{"formula": "rhombohedral RhF3 (rhodium(III) fluoride)", "sg": "R-3c, rhombohedral", "case": "(0001) surface plane, from the bulk band edges", "xc": "ML-r2SCAN", "ionisation energy [eV]": 7.59}
{"formula": "(100)-oriented monoclinic Ag2HgS2Se2Si surface", "sg": "C2, monoclinic", "case": "from the bulk band edges", "xc": "ML-HSE06", "ionisation energy [eV]": 5.52}
{"formula": "(10-11)-oriented rhombohedral B2MnO6Si surface", "sg": "R-3, rhombohedral", "case": "from the bulk band edges", "xc": "ML-HSE06", "ionisation energy [eV]": 8.20}
{"formula": "(10-10)-oriented hexagonal BiGdO3 surface", "sg": "P63/mmc, hexagonal", "case": "from the bulk band edges", "xc": "ML-HSE06", "ionisation energy [eV]": 5.48}
{"formula": "(100)-oriented monoclinic Ba2F8Pt surface", "sg": "C2/m, monoclinic", "case": "from the bulk band edges", "xc": "ML-HSE06", "ionisation energy [eV]": 8.42}
{"formula": "(40-1)-oriented monoclinic Br4Cl2K2Th surface", "sg": "C2/m, monoclinic", "case": "from the bulk band edges", "xc": "ML-HSE06", "ionisation energy [eV]": 7.64}
{"formula": "(001)-oriented monoclinic CrInO8OsW surface", "sg": "P2/m, monoclinic", "case": "from the bulk band edges", "xc": "ML-HSE06", "ionisation energy [eV]": 6.04}
{"formula": "(001)-oriented monoclinic F6H6Mn2Na3V surface", "sg": "P21/c, monoclinic", "case": "from the bulk band edges", "xc": "ML-r²SCAN+U", "ionisation energy [eV]": 3.70}